Output of a DFT surrogate.

P63/mmc Ti2InN(0001) on Cmc21 Cs2S3(010), fit 2 was studied in ML-r2SCAN+rVV10 (remark: this method failed a lab check), where its work of separation equals 2.30 J/m². trigonal SrMg2N2 (0001)/rhombohedral NaBiO3 (0001) was studied in ML-r2SCAN+rVV10 (remark: this method failed a lab check), where its work of separation equals 1.56 J/m². hexagonal CdS (11-20)/orthorhombic ScAlO3 (100) was studied in ML-r2SCAN+rVV10 (remark: this method failed a lab check), where its work of separation equals 0.71 J/m². Within ML-r2SCAN+rVV10, tetragonal MoSi2 (110)/tetragonal Mo2N (001) (remark: this method failed a lab check) is found to have a work of separation of 3.57 J/m². Within ML-r2SCAN+rVV10, tetragonal HfH2 (112)/α-NdB3O6 (10-1) (remark: this method failed a lab check) is found to have a work of separation of 0.99 J/m². orthorhombic Ca2Ga2O5 (010)/monoclinic NdS2 (100) was studied in ML-r2SCAN+rVV10 (remark: this method failed a lab check), where its work of separation equals 1.50 J/m². rhombohedral KHoS2 (10-11)/α-CaF2 (110), fit 2 was studied in ML-r2SCAN+rVV10 (remark: this method failed a lab check), where its work of separation equals 0.51 J/m². Within ML-r2SCAN+rVV10, orthorhombic YSi (010)/rhombohedral B (10-11) (remark: this method failed a lab check) is found to have a work of separation of 2.84 J/m². orthorhombic BaCO3 (001)/polar orthorhombic ZrO2 (110), fit 2 was studied in ML-r2SCAN+rVV10 (remark: this method failed a lab check), where its work of separation equals 1.23 J/m². orthorhombic PtGe (011)/tetragonal Nb5Te4 (110) was studied in ML-r2SCAN+rVV10 (remark: this method failed a lab check), where its work of separation equals 0.98 J/m². Fm-3m Cu(100) on P-1 Mg2V2O7(001) was studied in ML-r2SCAN+rVV10 (remark: this method failed a lab check), where its work of separation equals 0.81 J/m². B2 LiTl (110)/anosovite-type Ta3N5 (001) was studied in ML-r2SCAN+rVV10 (remark: this method failed a lab check), where its work of separation equals 1.64 J/m².